Estimated by a model fitted to DFT

Q: What does ML-predicted DFT (r2SCAN) give for Asᵢ migration in monoclinic HfO₂ (net charge +5)?
A: The migration barrier is 2.84 eV.

Q: What does ML-estimated hybrid DFT (HSE06) give for V_Si-mediated S_Si diffusion in 4H-SiC (doubly positive)?
A: The migration barrier is 6.31 eV.

Q: What does ML-predicted hybrid DFT (HSE06) give for oxygen at an interstitial site paired with sodium at an interstitial site in Si-I?
A: The binding energy (positive if they attract) (Fermi level at the valence band's top) is 0.35 eV.

Task: estimate the surrogate hybrid DFT (HSE06) result for Asᵢ migration in tetragonal ZrO₂ (singly positive).
Answer: migration barrier 1.39 eV